# A fitted model's guesses for known or invented materials (not first-principles results)

With ML-r2SCAN meta-GGA, we obtain for Zr2Ga2InAl [P-6m2] a CIELAB lightness L* of 76.
Calculations on Mg6ScAl3Si [C2] with ML-r2SCAN meta-GGA yield an ε_2^inter(1 eV) of 61.
Calculations on calcium pyrotantalate [C2/m] with ML-r2SCAN meta-GGA yield a gravimetric heat capacity at constant volume (298 K) of 0.38 kJ/(kg K).
With ML-r2SCAN meta-GGA, we obtain for Cs3LiAs2O7 [C222_1] an effective mass of holes in the c direction of 17 m₀.
Calculations on Rb2BiPaO6 [Fm-3m] with ML-r2SCAN meta-GGA yield an electron effective mass for density of states calculations of 1.3 m₀.
Calculations on Re3MoSe2S6 [Cm] with ML-r2SCAN+rVV10 and r2SCAN yield an electron Fröhlich parameter α_e of 0.028.
With ML-r2SCAN meta-GGA, we obtain for LiTaWO6 [R3] a bulk modulus of 89 GPa.
Calculations on Sr2SnPdPt [P1] with ML-r2SCAN meta-GGA yield a reflectance at 650 nm of 51 %.
Calculations on CaPd6Bi2 [I4/mmm] with ML-r2SCAN meta-GGA yield a real permittivity ε′ at 633 nm of -5.
With ML-r2SCAN, against HSE06's band edges, we obtain for interstitial H in CdS [F-43m] a deepest defect level measured from the nearest band edge of 0.27 eV.
With ML-r2SCAN meta-GGA, we obtain for a (100)-oriented surface of CP2O7 [Pa-3] an energy of occupied surface states above the valence band maximum of 0.9 eV.
With ML-r2SCAN meta-GGA, we obtain for As2Ti2SnO8 [C2/m] a minimum lattice thermal conductivity of 0.9 W m-1 K-1.